Q: What does ML-r²SCAN give for ScMgAg2 (space group P4/mmm) (remark: without LO-TO splitting)?
A: The highest zone-center phonon frequency is 239 cm⁻¹.

Task: estimate the ML-r²SCAN result for LiAg6Cd (space group P4/mmm).
Answer: formation energy -0.08 eV per atom

Q: What does ML-r2SCAN+rVV10 give for Se38Si10Zr52 glass (remark: a learned potential made the glass)?
A: The formation energy is -1.11 eV/atom.

Task: estimate the ML-r2SCAN+rVV10 with HSE06 band edges result for a Hf-for-Nb substitution (Hf_Nb) in Rb2AgNbS4 (space group Fddd) (in the growth regime where the defect forms most readily) (remark: further charges may be stable).
Answer: formation energy with Fermi level in mid gap 0.59 eV

Q: What does an ML model of a dielectric-dependent hybrid + spin-orbit coupling give for BaSn0.75Ge0.25O3/Ba0.5Sr0.5GeO3 on LaAl0.75Sc0.25O3(001) (remark: this method failed a lab check)?
A: The hole barrier from the first layer into the second is -0.64 eV.

Q: What does ML-r2SCAN+rVV10 give for Re2O7 (dirhenium heptoxide) (space group Pbca)?
A: The predicted band gap is 3.39 eV.

Task: estimate the ML-RPBE result for the (010) face of CaYGe3 (space group Cmcm).
Answer: adsorption energy of O by RPBE -0.72 eV

Task: estimate the ML-r2SCAN+U result for a neutral O vacancy in Mg4Zr3Cr6Te3O28 (space group P21/c) (O-rich).
Answer: formation energy 2.52 eV

Q: What does ML-r2SCAN+rVV10 with HSE06 band edges give for a NiAl(110) coating on BaSO4(001) (baryte type)?
A: The electron barrier is 3.85 eV.

Task: estimate the ML-r2SCAN+D3 result for Ge16S32Se34Si18 glass (remark: a learned potential made the glass).
Answer: predicted gap without tail states 2.18 eV

Q: What does ML-r²SCAN give for amorphous SiO2/HfO2 with a mixed-oxide dipole layer (50% W, 50% Mg) (remark: a learned potential made the glass; this method failed a lab check; the HfO2 is largely crystalline)?
A: The threshold shift is -0.208 V.

Task: estimate the ML-r²SCAN result for CsRuIr2P3 (space group C2).
Answer: shear modulus 31.8 GPa

Q: What does ML-r²SCAN give for the neutral Pt vacancy (V_Pt) in Ca3LaNiPt2 (space group C2/m) (Pt-rich chemical potentials)?
A: The formation energy is 2.51 eV.

Q: What does an ML model of a learned potential give for Si0.5Y0.27Sc0.23O1.75 glass?
A: The density is 3.45 g/cm³.

Task: estimate the ML-HSE06 result for RbAuO2 (space group Pmmm).
Answer: predicted band gap 2.82 eV

Q: What does ML-r²SCAN give for the PtGa2/InP(110) contact?
A: The interface energy is 0.74 J/m².

Task: estimate the ML-r2SCAN+rVV10 result for C32H32N2 (space group P-1).
Answer: mean electron effective mass 5.0 electron masses

Q: What does ML-r²SCAN give for YPdScSe3 (space group P-1)?
A: The mean electron effective mass is 0.72 electron masses.

Q: What does ML-r²SCAN give for K2Sn(BO3)2 (space group R-3m)?
A: The electronic permittivity by r2SCAN is 2.83.

Q: What does ML-r2SCAN+rVV10 give for the (410) surface of BiPtTe (space group P213)?
A: The work function is 4.56 eV.

Task: estimate the ML-r²SCAN result for the (31-2) face of ZrTc4Ge2 (space group C2/m).
Answer: adsorption energy of F by r2SCAN -1.70 eV

Q: What does ML-r2SCAN+D3 give for Ga3Sb31Se62Si4 glass (remark: a learned potential made the glass)?
A: The predicted gap without tail states is 1.53 eV.

Task: estimate the ML-r²SCAN result for KLi6TaO6 (space group R-3m).
Answer: shear modulus 63 GPa

Q: What does ML-r2SCAN+rVV10 with HSE06 band edges give for a cubic ZnS(110)/hexagonal MoTe2(0001) heterostructure, coincidence cell 2?
A: The valence offset (film less substrate) is -1.57 eV.